{"formula": "AlAs0.375Sb0.625/Al0.1875Ga0.8125As0.8125P0.1875 on InP(001)", "xc": "ML-HSE06 + spin-orbit coupling", "remark": "this method failed a lab check", "valence band step from Al₀.₁₈₇₅Ga₀.₈₁₂₅As₀.₈₁₂₅P₀.₁₈₇₅ to AlAs₀.₃₇₅Sb₀.₆₂₅ [eV]": 0.08}
{"formula": "junction between Al₀.₁₂₅Ga₀.₈₇₅As₀.₆₂₅Sb₀.₃₇₅ and In₀.₈₁₂₅Al₀.₁₈₇₅As₀.₀₆₂₅P₀.₉₃₇₅ on a (001) InP substrate", "xc": "ML-HSE06 + spin-orbit coupling", "remark": "this method failed a lab check", "valence band step from In₀.₈₁₂₅Al₀.₁₈₇₅As₀.₀₆₂₅P₀.₉₃₇₅ to Al₀.₁₂₅Ga₀.₈₇₅As₀.₆₂₅Sb₀.₃₇₅ [eV]": 0.76}
{"formula": "Al0.4375Ga0.5625As0.375P0.625/GaAs on Si0.75Ge0.25(110)", "xc": "ML-HSE06 + spin-orbit coupling", "remark": "this method failed a lab check", "valence band step from GaAs to Al₀.₄₃₇₅Ga₀.₅₆₂₅As₀.₃₇₅P₀.₆₂₅ [eV]": -0.66}
{"formula": "junction between SiGe (Ge content 75%) and SiGe (Ge content 65.625%) on a (001) Si₀.₂₅Ge₀.₇₅ substrate", "xc": "ML-HSE06 + spin-orbit coupling", "remark": "this method failed a lab check", "valence band step from Si₀.₃₄₃₇₅Ge₀.₆₅₆₂₅ to Si₀.₂₅Ge₀.₇₅ [eV]": 0.07}
{"formula": "junction between In₀.₆₈₇₅Ga₀.₃₁₂₅As₀.₈₁₂₅P₀.₁₈₇₅ and AlAsSb (Sb content 68.75%) on a (001) GaAs substrate", "xc": "ML-HSE06 + spin-orbit coupling", "remark": "this method failed a lab check", "valence band step from AlAs₀.₃₁₂₅Sb₀.₆₈₇₅ to In₀.₆₈₇₅Ga₀.₃₁₂₅As₀.₈₁₂₅P₀.₁₈₇₅ [eV]": -0.32}
{"formula": "Cd0.625Mg0.375S/ZnS0.5625Se0.4375 on GaAs(001)", "xc": "ML-HSE06 + spin-orbit coupling", "remark": "this method failed a lab check", "valence band step from ZnS₀.₅₆₂₅Se₀.₄₃₇₅ to Cd₀.₆₂₅Mg₀.₃₇₅S [eV]": -0.69}
{"formula": "In0.1875Ga0.8125As0.5P0.5/In0.4375Al0.4375Ga0.125As on GaAs(001)", "xc": "ML-HSE06 + spin-orbit coupling", "remark": "this method failed a lab check", "valence band step from In₀.₄₃₇₅Al₀.₄₃₇₅Ga₀.₁₂₅As to In₀.₁₈₇₅Ga₀.₈₁₂₅As₀.₅P₀.₅ [eV]": -0.11}
{"formula": "junction between InAlAs (In content 31.25%) and In₀.₀₆₂₅Al₀.₂₅Ga₀.₆₈₇₅P on a (001) GaAs substrate", "xc": "ML-HSE06 + spin-orbit coupling", "remark": "this method failed a lab check", "valence band step from In₀.₀₆₂₅Al₀.₂₅Ga₀.₆₈₇₅P to In₀.₃₁₂₅Al₀.₆₈₇₅As [eV]": 0.22}